# A fitted model's guesses for real and hypothetical materials (not first-principles results)

Within ML-r2SCAN, Ta$_{3}$TiMn$_{2}$GaNi$_{13}$ (R3, No. 146) is found to have a plasma frequency along the direction where it is lowest of 1.58 eV. Ca11Ga4Al9 (Cmmm) was studied in ML-r2SCAN, where its plasma frequency along the direction where it is lowest equals 1.68 eV. Within ML-r2SCAN, AgGa$_{4}$Zn$_{5}$ (C2/m, No. 12) is found to have a plasma frequency along the direction where it is lowest of 6.46 eV. Within ML-r2SCAN, LaY6Al2 (C2/m) is found to have a plasma frequency along the direction where it is lowest of 1.16 eV. Within ML-r2SCAN, BaHf3In3 (R-3m) is found to have a plasma frequency along the direction where it is lowest of 1.75 eV. Within ML-r2SCAN, BaHfInAu$_{5}$ (Pnma, No. 62) is found to have a plasma frequency along the direction where it is lowest of 2.16 eV. Ba$_{2}$SiSbP (Pmmn, No. 59) was studied in ML-r2SCAN+rVV10, where its plasma frequency along the direction where it is lowest equals 0.60 eV. Ca$_{5}$SnSe (P4/mmm, No. 123) was studied in ML-r2SCAN, where its plasma frequency along the direction where it is lowest equals 1.67 eV.